Surrogate-model predictions

{"formula": "L12 Ni3Si (100)/tetragonal TmOI (001) stack", "xc": "ML-r²SCAN+rVV10", "remark": "this method failed a lab check: work of separation", "ideal work of separation (W_sep) [J/m^2]": 0.96}
{"formula": "D03 LaMg3 (100)/cubic BaF2 (111) stack", "xc": "ML-r²SCAN+rVV10", "remark": "this method failed a lab check: work of separation", "ideal work of separation (W_sep) [J/m^2]": 0.63}
{"formula": "tetragonal Bi2O2Se (112)/trigonal SrMg2As2 (10-11) stack", "xc": "ML-r²SCAN+rVV10", "ideal work of separation (W_sep) [J/m^2]": 0.85}
{"formula": "P21/c Ba2Bi2O5(100) on I-42d CdGeAs2(100)", "xc": "ML-r²SCAN+rVV10", "ideal work of separation (W_sep) [J/m^2]": 0.77}
{"formula": "Fm-3m YP(100) on P41212 TeO2(100)", "xc": "ML-r²SCAN+rVV10", "remark": "this method failed a lab check: work of separation", "ideal work of separation (W_sep) [J/m^2]": 0.9}
{"formula": "C15 PrMg2 (111)/tetragonal MgSiAs2 (100) stack", "xc": "ML-r²SCAN+rVV10", "remark": "this method failed a lab check: work of separation", "ideal work of separation (W_sep) [J/m^2]": 2.13}
{"formula": "P6/mmm ZrB2(11-20) on C2/m TaAs2(20-1)", "xc": "ML-r²SCAN+rVV10", "ideal work of separation (W_sep) [J/m^2]": 2.41}
{"formula": "tetragonal CoPt (100)/tetragonal ThOS (001) stack", "xc": "ML-r²SCAN+rVV10", "remark": "this method failed a lab check: work of separation", "ideal work of separation (W_sep) [J/m^2]": 2.04}